Estimates for ideal, clean interfaces

- CoPt (100) on a rhombohedral LaAlO3 (11-20) substrate: ML-estimated r²SCAN+rVV10 (remark: this method failed a lab check: work of separation) ideal work of separation 1.9 J/m²
- MgH2 (101) on a KAgO (110) substrate: ML-estimated r²SCAN+rVV10 ideal work of separation 0.8 J/m²
- Ir (001)/Ta-terminated TaN (0001) (ε-TaN structure): ML-estimated r²SCAN+rVV10 (remark: this method has passed no lab check, and failed one on pairs that react) ideal work of separation 7.2 J/m²
- NbSe3 (001) on a Co2Si (001) substrate: ML-estimated r²SCAN+rVV10 ideal work of separation 1.9 J/m²